Rough figures, taken from calculations and perturbed at random.

Here the energy of segregation to the interface from within Si0.75Ge0.25 for interstitial Li at the Si/Si0.75Ge0.25(001) interface (1.66×10¹⁴ per cm²) (remark: the alloy is an ordered stand-in) is given by approximate r2SCAN as about -0.07 eV.
We consider the Be_{Ga}-Fe_{Ga} associate in β-gallium sesquioxide, for which the approximate HSE06 binding energy of the complex for Be_{Ga} (q = -1) + Fe_{Ga} (q = 0) -> (Be_{Ga}–Fe_{Ga}) (q = -1) (> 0 is attractive) is about 0.15 eV.
If you need the ΔE_seg per defect for a Σ19(331) grain boundary in Ir with P in hole 1, approximate LDA (VASP, on a learned potential's structure) gives -2.43 eV.
The approximate HSE06 number for the metastable double donor level (2+/+) above Ev of the O_{N}-H_{i} associate in AlN (aluminium nitride) is about 3.84 eV.
Approximate r2SCAN predicts the energy of segregation to the interface from within In0.5Ga0.5As for interfacial O occupying As or P lattice sites in the In0.5Ga0.5As/InP(001) heterostructure (0.72×10¹⁴ per cm²) to be about -0.27 eV.
Going by approximate r2SCAN+rVV10, the interfacial work of separation for monoclinic Ta2O5(111) with a monoclinic Nb2Se3(10-1) overlayer (remark: this method failed a lab check: work of separation) should be about 0.59 J/m^2.
[approximate r2SCAN+rVV10 with HSE06 band edges] The hole Schottky barrier for a hexagonal Pm(0001)/palmierite-type Sr3V2O8(0001) stack (remark: this method failed a lab check: a barrier's change between two metals on one substrate; 4f levels left out) is 5.14 eV.
Approximate HSE06 puts the binding energy of the complex for neutral defects (> 0 is attractive) for the F_{O}-H_{i} associate in Si2N2O (disilicon dinitride oxide) (Cmc2_1) (remark: the host may rearrange around F_O–H_i(0); the host may rearrange around F_O(0)) at 4.6 eV.
The short answer is that the approximate r2SCAN+rVV10 with HSE06 band edges ΔEc (CF relative to MgAl2Se4) for CF on MgAl2Se4 is about -0.96 eV.
As for a MoSeTe/WTeSe heterobilayer, the ΔEc (MoSeTe relative to WTeSe) with approximate r2SCAN+rVV10 with HSE06 band edges comes out at 1.1 eV.
With exchange and correlation described by approximate HSE06+SOC, the ΔEc (AlAs0.0625Sb0.9375 relative to CdSe0.875Te0.125) for CdTe0.125Se0.875/AlSb0.9375As0.0625 on a (110) InAs substrate (remark: this method failed a lab check: barrier for electrons) is about 1.12 eV.
Applied to Ge0.90625Si0.09375/Al0.5625In0.4375P on a (110) Ge substrate (remark: this method failed a lab check: barrier for electrons), approximate HSE06+SOC gives the ΔEc (In0.4375Al0.5625P relative to Si0.09375Ge0.90625) as 0.06 eV.
Using approximate r2SCAN, we find that the migration barrier for 3D percolation for Br_{i} migration in bixbyite scandium sesquioxide (q=+1) is 1.5 eV.
Approximate HSE06 predicts the change in band lineup (Si minus Si0.75Ge0.25) for interstitial O at the Si/Si0.75Ge0.25(001) interface (1.66×10¹⁴ per cm²) (remark: the alloy is an ordered stand-in; a nearly equal site gives another shift) to be -0.1 eV.
Applied to orthorhombic Ag3PSe4(010) with an orthorhombic Ag2BaSnS4(010) overlayer, approximate r2SCAN+rVV10 gives the interfacial work of separation as 0.69 J/m^2.
Method: approximate HSE06; property: acceptor level (0/-) below Ec; structure: the Ge_{Zr}-Sc_{Zr} associate in baddeleyite (zirconium(IV) oxide); value: 4.60 eV.
